# Neural-network predictions for materials that may not exist (not first-principles results)

With ML-r2SCAN+rVV10, we obtain for Ba5Te4S [Immm] a mean electron mass of 0.4 m_e. Calculations on Fr3YTe2Pb12O27 [C2/m] with ML-r2SCAN yield a mean electron mass of 0.7 m_e. With ML-r2SCAN, we obtain for triclinic MoHf3Ca6SO17 [P-1] a mean electron mass of 3 m_e. With ML-r2SCAN+U, we obtain for orthorhombic SnCoAgO4 [Imma] a mean electron mass of 0.4 m_e. Calculations on tetragonal AgZnLa2CsF10 [P42nm] with ML-r2SCAN yield a mean electron mass of 0.7 m_e. Calculations on Ge16PF31 [P1] with ML-r2SCAN+U yield a mean electron mass of 4 m_e. Calculations on monoclinic Bi2GdK3S6 [C2/m] with ML-r2SCAN+rVV10 yield a mean electron mass of 0.7 m_e. Calculations on tetragonal WCoSbO6 [P42nm] with ML-r2SCAN+U yield a mean electron mass of 2.6 m_e. With ML-r2SCAN, we obtain for rhombohedral Li9I8BrCl [R-3c] a mean electron mass of 1.9 m_e. With ML-r2SCAN+rVV10, we obtain for Ba5As4 [Cmce] a mean electron mass of 1.5 m_e. Calculations on monoclinic RbZnSO4Cl [P21/c] with ML-r2SCAN yield a mean electron mass of 0.5 m_e. Calculations on orthorhombic HfBC5O5Cl2 [Fdd2] with ML-r2SCAN+U+rVV10 yield a mean electron mass of 9 m_e. Calculations on C18H14O2 [P-1] with ML-r2SCAN+rVV10 yield a mean electron mass of 4 m_e. Calculations on orthorhombic Ti2MgO5 [Pnma] with ML-HSE06 with spin-orbit coupling where it matters, over all directions yield a mean electron mass of 2.3 m_e. Calculations on trigonal BaGeV2O8 [P-3m1] with ML-r2SCAN yield a mean electron mass of 3 m_e. With ML-HSE06 with spin-orbit coupling where it matters, over all directions, we obtain for monoclinic C6H4N2S4 [P21/c] a mean electron mass of 3 m_e. With ML-r2SCAN+rVV10, we obtain for monoclinic C12H6Te4S2 [P21/c] a mean electron mass of 1.6 m_e. Calculations on AcNiTcO6 [P312] with ML-r2SCAN+U yield a mean electron mass of 1.4 m_e. With ML-r2SCAN, we obtain for orthorhombic NbMg2La2Li6N7 [Imm2] a mean electron mass of 1.0 m_e. With ML-r2SCAN, we obtain for tetragonal Be2ZnSi2SnB6P12 [I-4] a mean electron mass of 0.4 m_e. Calculations on hexagonal YbBr [P63/mmc] with ML-r2SCAN yield a mean electron mass of 0.4 m_e. With ML-r2SCAN, we obtain for cubic Y3SmO6 [Ia-3] a mean electron mass of 0.6 m_e. With ML-r2SCAN, we obtain for monoclinic ordered ThMg0.5Cd0.5AsN [P21/c] a mean electron mass of 0.7 m_e. Calculations on rhombohedral ordered Mg6Zn0.5Hg0.5MnO8 [R-3m] with ML-r2SCAN+U yield a mean electron mass of 0.4 m_e.